formula & symmetry & system & functional & result \\
\hline
KNaLiAs & P-3m1 & - & ML-r2SCAN meta-GGA & Tr(κ$_{L}$)/3 of the isotopically pure material at room temperature (BTE, r2SCAN functional) 1.83 W/(m K) \\
Ra$_{2}$GeO$_{4}$ & I$\bar{4}$, No. 82 & temperature: 300 & ML-r2SCAN meta-GGA & Tr(κ$_{L}$)/3 of the isotopically pure material at room temperature (BTE, r2SCAN functional) 1.28 W/(m K) \\
PtSnO$_{4}$ & P2/c, No. 13 & - & ML-r2SCAN meta-GGA & Tr(κ$_{L}$)/3 of the isotopically pure material at room temperature (BTE, r2SCAN functional) 33 W/(m K) \\
ordered Ge$_{0.5}$Si$_{0.5}$S$_{2}$ & I$\bar{4}$, No. 82 & at T = 300 K & ML-r2SCAN meta-GGA & lattice thermal conductivity κ$_{l}$ in the absence of isotopic disorder 9.5 W/(m K) \\
Li$_{2}$Mg$_{2}$Te$_{3}$ & Cmcm, No. 63 & at T = 300 K & ML-r2SCAN+rVV10 & lattice thermal conductivity κ$_{l}$ in the absence of isotopic disorder 2.18 W/(m K) \\
Ca3Si9B36C & R3m & at 300 K & ML-r2SCAN meta-GGA & lattice thermal conductivity κ$_{l}$ in the absence of isotopic disorder 38 W/(m K) \\
ordered ZnTe$_{0.25}$S$_{0.75}$ & R3m, No. 160 & at T = 300 K & ML-r2SCAN+rVV10 & lattice thermal conductivity κ$_{l}$ in the absence of isotopic disorder 12.4 W/(m K) \\
ThOSe & P2$_{1}$3, No. 198 & - & ML-r2SCAN meta-GGA & Tr(κ$_{L}$)/3 of the isotopically pure material at room temperature (BTE, r2SCAN functional) 6.2 W/(m K) \\
PoTe$_{2}$ & P$\bar{3}$m1, No. 164 & temperature: 300 & ML-r2SCAN+rVV10 & Tr(κ$_{L}$)/3 of the isotopically pure material at room temperature (BTE, r2SCAN functional) 2.87 W/(m K) \\
Li$_{2}$BaW$_{2}$O$_{8}$ & P$\bar{1}$, No. 2 & at T = 300 K & ML-r2SCAN+U & lattice thermal conductivity κ$_{l}$ in the absence of isotopic disorder 1.59 W/(m K) \\
BaMgGeSbAs & R3m, No. 160 & - & ML-r2SCAN meta-GGA & Tr(κ$_{L}$)/3 of the isotopically pure material at room temperature (BTE, r2SCAN functional) 2.63 W/(m K) \\
ZrTiSiGeO8 & Pmmm & at 300 K & ML-r2SCAN meta-GGA & lattice thermal conductivity κ$_{l}$ in the absence of isotopic disorder 12.9 W/(m K) \\
Ag$_{2}$InBO$_{4}$ & I$\bar{4}$, No. 82 & at T = 300 K & ML-r2SCAN meta-GGA & lattice thermal conductivity κ$_{l}$ in the absence of isotopic disorder 1.10 W/(m K) \\
Ga$_{2}$SbAsSe$_{2}$ & P3m1, No. 156 & at T = 300 K & ML-r2SCAN meta-GGA & lattice thermal conductivity κ$_{l}$ in the absence of isotopic disorder 10.5 W/(m K) \\
Ca$_{3}$MgMnO$_{6}$ & C2, No. 5 & at T = 300 K & ML-r2SCAN+U & lattice thermal conductivity κ$_{l}$ in the absence of isotopic disorder 6.1 W/(m K) \\
Mg$_{3}$Mn$_{2}$Al$_{6}$Ge$_{5}$N$_{16}$ & I$\bar{4}$2m, No. 121 & - & ML-r2SCAN+rVV10 & Tr(κ$_{L}$)/3 of the isotopically pure material at room temperature (BTE, r2SCAN functional) 57 W/(m K) \\